Q: What does ML-r2SCAN+rVV10 give for C26H20Ni2O2S4 (P-1)?
A: The average electron effective mass is 6.5 m_e.

Q: What does ML-r2SCAN+rVV10 give for monolayer PtS2 on Ir(111)?
A: The work per unit area to rigidly separate the interface is 1.78 J/m².

Q: What does an ML model of the study of a defect (r2SCAN, against HSE06's band edges, with one trapped carrier's self-interaction removed) give for H_i in MgBi2O4 (P4/ncc) (remark: further charges may be stable)?
A: The energy of formation of the defect with the Fermi energy at the gap centre, in the growth limit that favours it is 0.20 eV.

Task: estimate the ML-r2SCAN with HSE06's shift result for amorphous (TiO2)0.513(Nb2O5)0.15(PbO)0.238(La2O3)0.1 (remark: a learned potential made the glass; this method failed a lab check).
Answer: estimated Eg (Tauc) 3.89 eV

Task: estimate the ML-DFT (r2SCAN) result for Y3Ge2H3N5 (P6322).
Answer: estimated band gap 0.28 eV

Q: What does ML-r2SCAN with HSE06's shift give for amorphous Si84Ta16 oxynitride with 59% N (remark: a learned potential made the glass; this method failed a lab check)?
A: The estimated Eg (Tauc) is 3.65 eV.

Task: estimate the ML-r2SCAN+rVV10 result for Mn3Ga9IrRu2 (P-1).
Answer: K0 128 GPa

Task: estimate the ML-DFT (r2SCAN) result for I in Co at 800 K.
Answer: ΔG_seg at grain boundaries -1.25 eV

Task: estimate the ML-r2SCAN+rVV10 result for Y4SePo5(1 1 0) surface (C2/m).
Answer: γ_surf 0.55 J/m²

Task: estimate the ML-r2SCAN+rVV10 result for a dilute Ca solute in Sb (R-3m).
Answer: heat of solution ΔH_sol from the pure element -1.09 eV

Q: What does ML-DFT (r2SCAN) give for Ti8In2As6Ru9Au2 (P-1)?
A: The K0 is 176 GPa.

Q: What does ML-DFT (r2SCAN) give for MgLi2Ge (F-43m) (temperature: 300)?
A: The isotope-pure κph at T = 300 K, averaged over directions (BTE, r2SCAN) is 3.5 W/(m·K).